Approximate values: calculated results with some random noise added.

In approximate r²SCAN, the E_seg (relative to bulk GaAs) associated with Mg in place of Ga or In at the interface of In0.5Ga0.5P on GaAs(001) (0.78×10¹⁴ per cm²) is about -0.1 eV.
The approximate r²SCAN solute-vacancy binding energy (positive = attractive) for the Co–vacancy pair moving on the Ni sublattice in Ni (nickel) is 0.0 eV.
Our approximate r²SCAN estimate of the Gibbs energy of GB segregation for chromium in silver at 500 K is about 0.0 eV.
The transition level ε(0/2−) measured from the VBM obtained with approximate r²SCAN for the H–Sr complex (H_i–Sr_La) in hexagonal lanthana (P-3m1) is 2.11 eV.
In approximate HSE06 + spin-orbit coupling, the valence band step from Si0.5625Ge0.4375 to Si0.875Sn0.125 associated with the Si1−xSnx (x = 0.125)/Si1−xGex (x = 0.4375) heterojunction, coherently strained to (001)-oriented Ge is about -0.08 eV.
[approximate r²SCAN] The upper limit of the migration energy within the (1 0 0) plane for the As–vacancy pair moving on the N sublattice in orthorhombic Si2N2O (disilicon dinitride oxide) (Cmc2_1, orthorhombic, 1+ charge state) (remark: The program warned of excitonic_instability at the lowest form or on the highest hop, so an electronic state may not be the lowest; At the highest saddle the closed shell isn't the lowest electronic state) is 4.7 eV.
